According to ML-r2SCAN meta-GGA, the boron–selenium anti-site defect pair in monoclinic BSeF in P2_1/m, No. 11 (charge: 0) has a formation energy of a close antisite pair of 5.18 eV.

According to ML-r2SCAN meta-GGA, Ti4Nb3Mg9 in P4/mmm has an estimated energy band gap of 0.00 eV.

According to ML-r2SCAN+rVV10 with HSE06 band edges, an indium(101)/yttrium disilicate (111) stack has an n-type Schottky barrier of 2.27 eV.

According to ML-r2SCAN, quasi-harmonic to first order, trigonal SnCa2S3 in P-3m1, No. 164 has an average linear CTE at 300 K (r2SCAN) of 18.1 10⁻⁶/K.

According to ML-r2SCAN+rVV10, a molybdenum(110)/yttrium fluoride (010) stack (remark: this method failed a lab check) has a reversible work per unit area to separate the interface into two free surfaces of 0.61 J/m2.

According to ML-r2SCAN+rVV10, In0.32Si0.21As0.23Te0.24 glass (remark: a learned potential made the glass) has a ΔEf of -0.13 eV/atom.

According to ML-r2SCAN+U, monoclinic NbNiAg3O5 in C2/m, No. 12 has an E_f of -1.39 eV/atom.

According to ML-r2SCAN+rVV10, P42/mnm CoGa3(111) on Pnma SrSnO3(010) (remark: this method failed a lab check) has a work per unit area to separate the interface into two free surfaces of 1.82 J/m2.

According to ML-r2SCAN meta-GGA, monoclinic NbBiBa2O6 in C2/m, No. 12 has a static dielectric constant ε0 of 95.

According to ML-r2SCAN+rVV10 with HSE06 band edges, ruthenium aluminide (100) (Pm-3m) on tin dioxide (100) (P4_2/mnm) (remark: this method failed a lab check) has an n-type Schottky barrier of -0.19 eV.

According to ML-HSE06 with spin–orbit coupling, InAs0.75Sb0.25/ZnS0.25Te0.75 on InP(001) (remark: this method failed a lab check) has a conduction band offset ΔEc (positive if lower in InAs0.75Sb0.25) of 1.11 eV.

At the ML-r2SCAN meta-GGA level, non-crystalline 91.9SiO2·7Ta2O5·1.1Y2O3 (remark: a learned potential made the glass) shows a formation energy E_f of -2.94 eV/atom.

According to ML-r2SCAN meta-GGA, cubic Rh2In in Fd-3m, No. 227 has a ρ(300 K) of 27.6 μΩ·cm.

According to ML-r2SCAN meta-GGA, the iridium–lanthanum anti-site defect pair in KSbO3-type Ir3La3O11 (charge: 0) has a formation energy of a close antisite pair of 4.61 eV.

According to ML-r2SCAN+U, orthorhombic N2H8VOF4 in Pna2_1, No. 33 has an average electron effective mass of 16.7 m0.

At the ML-r2SCAN meta-GGA level, amorphous La36Ta27Hf21Ti16 oxide (remark: a learned potential made the glass) shows a zero-frequency dielectric constant of 21.8.

According to ML-r2SCAN meta-GGA, monoclinic PtRh2Co2 in C2/m, No. 12 has a ħω_p of 4.82 eV.

According to ML-r2SCAN meta-GGA, monoclinic Pd4Sn21V24Al3 in Cc, No. 9 has an estimated energy band gap of 0.00 eV.

According to ML-r2SCAN meta-GGA, the alumina–largely disordered AlY interface (remark: a learned potential made the glass) has a work of adhesion Wad for rigid separation of 3.24 J/m2.

At the ML-r2SCAN+rVV10 level, tetragonal InLiCl4 in I4_1/a, No. 88 (temperature: 300) shows a directionally averaged lattice thermal conductivity κl at 300 K for a monoisotopic composition (Peierls–Boltzmann equation, r2SCAN) of 0.76 W m-1 K-1.

According to ML-r2SCAN meta-GGA, silicon(111) with a vanadium aluminum carbide overlayer, with Ba segregated at the interface has an interfacial energy per unit area (γ_int) of 0.57 J/m2.

At the ML-r2SCAN meta-GGA level, tetragonal IrCrCaSi2 in I-4m2, No. 119 shows a bulk elastic modulus of 117 GPa.

According to ML-r2SCAN+rVV10, TlLaBr4 in C2/m has an E_f of -1.78 eV/atom.

At the ML-HSE06 with spin–orbit coupling level, In0.3125Ga0.6875As0.8125Sb0.1875/In0.125Al0.5625Ga0.3125As0.4375Sb0.5625 on AlP(001) (remark: this method failed a lab check) shows a conduction band offset ΔEc (positive if lower in In0.3125Ga0.6875As0.8125Sb0.1875) of 0.11 eV.